ML-r2SCAN+rVV10 gives CsSiS in C2/m (remark: without LO-TO splitting) a top zone-centre optical mode of 585 cm⁻¹.
ML-r2SCAN+U predicts that orthorhombic Sr₂La₄MgPtO₁₀ in No. 65 (remark: without LO-TO splitting) has a top zone-centre optical mode of 685 cm⁻¹.
ML-r²SCAN predicts that tetragonal PrTa₆Ni₆ in No. 122 (remark: without LO-TO splitting) has a top zone-centre optical mode of 279 cm⁻¹.
ML-r2SCANh predicts that KTaO3 in R3c (remark: without LO-TO splitting) has a top zone-centre optical mode of 914 cm⁻¹.
ML-r2SCAN+rVV10 gives monoclinic Cs₁₂Pb₄I₅Cl₁₅ in No. 14 (remark: without LO-TO splitting) a top zone-centre optical mode of 199 cm⁻¹.
ML-r2SCAN+rVV10 predicts that monoclinic SrSn₆Bi₂ in No. 12 (remark: without LO-TO splitting) has a top zone-centre optical mode of 161 cm⁻¹.
ML-r²SCAN gives orthorhombic HfAgP in No. 62 (remark: without LO-TO splitting) a top zone-centre optical mode of 340 cm⁻¹.
ML-r²SCAN predicts that WAs6O12 in R-3 (remark: without LO-TO splitting) has a top zone-centre optical mode of 938 cm⁻¹.
ML-r2SCAN+rVV10 gives AgLaSnS4 in Imma (remark: without LO-TO splitting) a top zone-centre optical mode of 332 cm⁻¹.
ML-r2SCANh predicts that triclinic Bi₂GeO₅ in No. 1 (remark: without LO-TO splitting) has a top zone-centre optical mode of 838 cm⁻¹.
ML-r²SCAN predicts that orthorhombic Cu₂MnSiS₄ in No. 31 (remark: without LO-TO splitting) has a top zone-centre optical mode of 511 cm⁻¹.
ML-r2SCAN+rVV10 predicts that monoclinic Ga₃Sb₂Se₃S₄ in No. 5 (remark: without LO-TO splitting) has a top zone-centre optical mode of 352 cm⁻¹.
ML-r2SCAN+rVV10 predicts that tetragonal NiSe (nickel selenide) in No. 87 (remark: without LO-TO splitting) has a top zone-centre optical mode of 281 cm⁻¹.
ML-r²SCAN predicts that Sb2Te11As3Ir2Au3 in P213 (remark: without LO-TO splitting) has a top zone-centre optical mode of 208 cm⁻¹.
ML-r2SCAN+rVV10 predicts that orthorhombic AgAlI₃Br in No. 62 (remark: without LO-TO splitting) has a top zone-centre optical mode of 396 cm⁻¹.
ML-r2SCAN+U+rVV10 gives monoclinic LiGd₂CoTe₄O₁₇ in No. 14 (remark: without LO-TO splitting) a top zone-centre optical mode of 811 cm⁻¹.